Machine-learning estimates for materials that may not exist (not calculations)

Sr<sub>14</sub>CeHf<sub>3</sub>Ta<sub>2</sub>N<sub>18</sub> in P2<sub>1</sub>
functional: ML-r2SCAN meta-GGA
formation energy: -1.32 eV per atom

Lu<sub>3</sub>Pd gate on HfO<sub>2</sub>, with 7 interfacial O atoms per nm²
functional: ML-r2SCAN meta-GGA
remark: a learned potential made the glass; this method failed a lab check
effective gate work function φ<sub>m</sub>,eff: 3.34 eV

La<sub>2</sub>CuIn in P2<sub>1</sub>/m
functional: ML-r2SCAN meta-GGA
formation energy: -0.36 eV per atom

ThTi<sub>3</sub>GeSb<sub>5</sub>Ru<sub>6</sub> in C2/m
functional: ML-r2SCAN+rVV10
ω<sub>p</sub>: 1.54 eV